{"compound": "Pmmn Cu3Sn(001) on P63/mmc MnTe(11-20)", "method": "ML-r2SCAN+rVV10", "remark": "this method failed a lab check", "work of separation [J/m²]": 0.86}
{"compound": "AlN(11-20) on In2S3(001)", "method": "ML-r2SCAN+rVV10", "remark": "this method failed a lab check", "work of separation [J/m²]": 1.31}
{"compound": "Ba3P4(110) on cubic ZnS(110)", "method": "ML-r2SCAN+rVV10", "remark": "this method failed a lab check", "work of separation [J/m²]": 0.66}
{"compound": "NbRu(101) on Se(10-10)", "method": "ML-r2SCAN+rVV10", "remark": "this method failed a lab check", "work of separation [J/m²]": 3.60}
{"compound": "Ca2V2O7(101) on Tl2PtCl6(110), coincidence cell 3", "method": "ML-r2SCAN+rVV10", "remark": "this method failed a lab check", "work of separation [J/m²]": 0.42}
{"compound": "Fm-3m NiO(100) on P63/mmc WSe2(0001)", "method": "ML-r2SCAN+rVV10", "remark": "this method failed a lab check", "work of separation [J/m²]": 0.59}
{"compound": "PbTe(100) on tetragonal ZrS2(101)", "method": "ML-r2SCAN+rVV10", "remark": "this method failed a lab check", "work of separation [J/m²]": 0.44}
{"compound": "Cu2CdGeS4(010) on La2O2Se(0001)", "method": "ML-r2SCAN+rVV10", "remark": "this method failed a lab check", "work of separation [J/m²]": 0.61}
{"compound": "GdTaO4(001) on CdZnTe2(100) [zincblende (110)]", "method": "ML-r2SCAN+rVV10", "remark": "this method failed a lab check", "work of separation [J/m²]": 0.42}
{"compound": "trigonal SiO2(01-11) on Ru(0001)", "method": "ML-r2SCAN+rVV10", "remark": "this method failed a lab check", "work of separation [J/m²]": 1.91}
{"compound": "MgCl2(0001) on Li3TaO4(001)", "method": "ML-r2SCAN+rVV10", "remark": "this method failed a lab check", "work of separation [J/m²]": 0.26}
{"compound": "NdScO3(001) on HfSe3(001)", "method": "ML-r2SCAN+rVV10", "remark": "this method failed a lab check", "work of separation [J/m²]": 0.40}